{"formula": "InAs(110) on ZnGa2Se4(100)", "xc": "ML-r2SCAN+rVV10 with HSE06 band edges", "valence offset (film less substrate) [eV]": 1.04}
{"formula": "YF3(101) on Sr2ZnN2(001)", "xc": "ML-r2SCAN+rVV10 with HSE06 band edges", "valence offset (film less substrate) [eV]": -7.25}
{"formula": "P-3m1 Li2CeP2(10-11) on Pn-3m SiC2N4(110)", "xc": "ML-r2SCAN+rVV10 with HSE06 band edges", "valence offset (film less substrate) [eV]": 2.10}
{"formula": "Te2O5(001) on MgF2(101)", "xc": "ML-r2SCAN+rVV10 with HSE06 band edges", "valence offset (film less substrate) [eV]": 2.41}
{"formula": "Fm-3m Li2S(111) on Fm-3m Na2O(111), fit 2", "xc": "ML-r2SCAN+rVV10 with HSE06 band edges", "valence offset (film less substrate) [eV]": -0.17}
{"formula": "HfO2(010) (Pbca) on YCuO2(11-22)", "xc": "ML-r2SCAN+rVV10 with HSE06 band edges", "valence offset (film less substrate) [eV]": -2.13}
{"formula": "PbSe(110) on WSe2(0001)", "xc": "ML-r2SCAN+rVV10 with HSE06 band edges", "valence offset (film less substrate) [eV]": 0.43}
{"formula": "I4/mmm Bi2O2Te(101) on I4/mmm Bi2O2Se(103)", "xc": "ML-r2SCAN+rVV10 with HSE06 band edges", "valence offset (film less substrate) [eV]": 0.86}
{"formula": "PdSe2(001) on InP(110)", "xc": "ML-r2SCAN+rVV10 with HSE06 band edges", "valence offset (film less substrate) [eV]": 0.51}
{"formula": "MgAl2O4(100) on SrTiO3(100)", "xc": "ML-r2SCAN+rVV10 with HSE06 band edges", "valence offset (film less substrate) [eV]": -1.38}
{"formula": "Mg3P2O8(011) on BaS(100)", "xc": "ML-r2SCAN+rVV10 with HSE06 band edges", "valence offset (film less substrate) [eV]": -3.21}
{"formula": "SrV2O6(100) on ZnO(0001)B, lattice match 2", "xc": "ML-r2SCAN+rVV10 with HSE06 band edges", "valence offset (film less substrate) [eV]": -2.69}
{"formula": "MgRh2O4(100) on BaSnO3(110), lattice match 2", "xc": "ML-r2SCAN+rVV10 with HSE06 band edges", "valence offset (film less substrate) [eV]": 1.48}
{"formula": "tetragonal BaTiO3(110) on HoNiSb(110)", "xc": "ML-r2SCAN+rVV10 with HSE06 band edges", "remark": "4f levels left out", "valence offset (film less substrate) [eV]": -3.35}
{"formula": "InSb(100) on InAs(110)", "xc": "ML-r2SCAN+rVV10 with HSE06 band edges", "valence offset (film less substrate) [eV]": 0.47}
{"formula": "BaZnF4(010) on ferroelectric orthorhombic HfO2(100)", "xc": "ML-r2SCAN+rVV10 with HSE06 band edges", "valence offset (film less substrate) [eV]": -1.53}
{"formula": "WSe2(0001) on BaMg2P2(0001)", "xc": "ML-r2SCAN+rVV10 with HSE06 band edges", "valence offset (film less substrate) [eV]": -0.60}
{"formula": "SrCl2(110) on HfS2(0001)", "xc": "ML-r2SCAN+rVV10 with HSE06 band edges", "valence offset (film less substrate) [eV]": -0.43}
{"formula": "P-3m1 La2O3(01-11) on P21/m V2O5(001)", "xc": "ML-r2SCAN+rVV10 with HSE06 band edges", "valence offset (film less substrate) [eV]": 1.95}
{"formula": "F-43m CdSe(110) on F-43m GaAs(100)", "xc": "ML-r2SCAN+rVV10 with HSE06 band edges", "valence offset (film less substrate) [eV]": -0.80}
{"formula": "P-3m1 La2O2S(0001) on Fm-3m Cs2ZrCl6(100)", "xc": "ML-r2SCAN+rVV10 with HSE06 band edges", "valence offset (film less substrate) [eV]": 1.88}
{"formula": "cubic ZnS(110) on GaAs(110)", "xc": "ML-r2SCAN+rVV10 with HSE06 band edges", "valence offset (film less substrate) [eV]": -1.57}
{"formula": "InGaO3(10-12) on Bi2Te2Se(0001)", "xc": "ML-r2SCAN+rVV10 with HSE06 band edges", "valence offset (film less substrate) [eV]": -3.03}
{"formula": "MgCN2(11-20) on LiCl(100)", "xc": "ML-r2SCAN+rVV10 with HSE06 band edges", "valence offset (film less substrate) [eV]": 1.57}
{"formula": "TiNb3O6(10-11) on PbS(110)", "xc": "ML-r2SCAN+rVV10 with HSE06 band edges", "valence offset (film less substrate) [eV]": -0.30}
{"formula": "WO3(001) on cubic ZnS(100)", "xc": "ML-r2SCAN+rVV10 with HSE06 band edges", "valence offset (film less substrate) [eV]": -1.82}
{"formula": "Fm-3m PbTe(100) on R-3c Al2O3(0001)", "xc": "ML-r2SCAN+rVV10 with HSE06 band edges", "valence offset (film less substrate) [eV]": 2.78}
{"formula": "P-4m2 Ga2AsP(100) [zincblende (110)] on Fm-3m Rb2SnCl6(100)", "xc": "ML-r2SCAN+rVV10 with HSE06 band edges", "valence offset (film less substrate) [eV]": 2.54}
{"formula": "cubic PbTiO3(100) on Ga2AsP(112) [zincblende (110)], lattice match 2", "xc": "ML-r2SCAN+rVV10 with HSE06 band edges", "valence offset (film less substrate) [eV]": -1.57}
{"formula": "TiO2(110) (P42/mnm) on BaBr2(100)", "xc": "ML-r2SCAN+rVV10 with HSE06 band edges", "valence offset (film less substrate) [eV]": -0.51}
{"formula": "Fm-3m LiI(110) on R-3 CaSnF6(11-20), fit 2", "xc": "ML-r2SCAN+rVV10 with HSE06 band edges", "valence offset (film less substrate) [eV]": 5.45}
{"formula": "Ca4Al6O13(100) on AlAs(110)", "xc": "ML-r2SCAN+rVV10 with HSE06 band edges", "valence offset (film less substrate) [eV]": -2.28}